| crystal | space group | functional | remark | result |
|---|---|---|---|---|
| Lu3ScNi8P4 | P2/m | ML-DFT-r2SCAN | - | imaginary part of the dielectric constant due to interband transitions at 1 eV 29.2 |
| Ba2BiF | Cmce, no. 64 | ML-r2SCAN+rVV10 | - | electron effective mass along c 0.34 m_e |
| C2/m Nb2Se(100) on Fm-3m SrS(100) | - | ML-r2SCAN+rVV10 with HSE06 band edges | this method failed a lab check | p-type Schottky barrier height 2.35 eV |
| C36H30Cl4S2Si2Zr | P-1, no. 2 | ML-r2SCAN+rVV10 shifted to the HSE06 gap | - | lowest photon energy with direct absorption coefficient α_dir ≥ 10 μm⁻¹ 3.45 eV |